# Output of a DFT surrogate for possibly hypothetical materials (not calculations)

Al3BGeMgO9 in Pnma, #62 by ML-hybrid DFT (HSE06) -> estimated band gap 6.11 eV
CuMn4PrTe3 in Cm, #8 by ML-hybrid DFT (HSE06) (remark: 4f levels left out) -> estimated band gap 0.94 eV
ordered MgTe0.75S0.25 in Pmm2, #25 by ML-DD-r2SCANH with spin-orbit coupling -> estimated band gap 3.30 eV
CuGaHgTe4Zn in I-4, #82 by an ML model of an optimally tuned hybrid with spin-orbit coupling -> estimated band gap 1.01 eV
Mg4Sn2SeS7 in R3m by ML-hybrid DFT (HSE06) -> estimated band gap 1.01 eV
AgFe5S8 in F-43m, #216 by ML-hybrid DFT (HSE06) -> estimated band gap 0.18 eV
Al2B3Si6Sn in Pmm2, #25 by ML-hybrid DFT (HSE06) -> estimated band gap 0.00 eV
C15H16N2O4S in P-3 by ML-hybrid DFT (HSE06) -> estimated band gap 3.88 eV
CaO4Zn3 in Pmc21, #26 by ML-hybrid DFT (HSE06) -> estimated band gap 3.01 eV
Y3PtGe2 in Pnma by ML-hybrid DFT (HSE06) -> estimated band gap 0.00 eV
AgAl5Mg2Te10 in P3112, #151 by ML-hybrid DFT (HSE06) -> estimated band gap 1.87 eV
Ba2EuMoO6 in Fm-3m, #225 by ML-hybrid DFT (HSE06) -> estimated band gap 0.19 eV
SrTl2Co3Ag6Bi6Sb2 in C2/m by ML-hybrid DFT (HSE06) -> estimated band gap 0.00 eV
Au2S3SiTeZn in Cm, #8 by ML-hybrid DFT (HSE06) -> estimated band gap 0.92 eV
AsBa3GaO3 in P63/mmc, #194 by ML-hybrid DFT (HSE06) -> estimated band gap 1.90 eV
K2O6SrV in Fm-3m, #225 by ML-hybrid DFT (HSE06) -> estimated band gap 0.80 eV
PbSrAuO3 in C2/m by ML-hybrid DFT (HSE06) -> estimated band gap 1.41 eV
Mn3PbSr3V in R-3, #148 by ML-hybrid DFT (HSE06) -> estimated band gap 0.00 eV
Ag4GePb2S8Sn in C2/c, #15 by ML-hybrid DFT (HSE06) -> estimated band gap 1.76 eV
CuInS4Zn2 in Pmn21, #31 by ML-G0W0 with spin-orbit coupling -> estimated band gap 1.83 eV
MnS2Sc3 in P-3m1, #164 by ML-hybrid DFT (HSE06) -> estimated band gap 0.00 eV
Li3MnN3Y in R-3, #148 by ML-hybrid DFT (HSE06) -> estimated band gap 1.71 eV
Ba10HfO36Ta4Zr7 in P21/c, #14 by ML-hybrid DFT (HSE06) -> estimated band gap 4.57 eV
As2CdGeRb in P-1, #2 by ML-DD-r2SCANH with spin-orbit coupling -> estimated band gap 1.57 eV
AgTe3 in Cmcm by ML-hybrid DFT (HSE06) -> estimated band gap 0.00 eV
B2CrNi5O10 in Pmc21, #26 by ML-hybrid DFT (HSE06) -> estimated band gap 0.74 eV
Ru3As2 in I-43m by ML-hybrid DFT (HSE06) -> estimated band gap 0.00 eV
B1 HLi by ML-hybrid DFT (HSE06) -> estimated band gap 3.89 eV
KHoMo2O8 in Pbcn by ML-hybrid DFT (HSE06) (remark: 4f levels left out) -> estimated band gap 5.08 eV
AlBCl4 in F-43m, #216 by ML-hybrid DFT (HSE06) -> estimated band gap 5.37 eV
Al5As2InPSe4 in P43212, #96 by ML-hybrid DFT (HSE06) -> estimated band gap 0.62 eV
F7O4Y5 in C2, #5 by ML-hybrid DFT (HSE06) -> estimated band gap 6.98 eV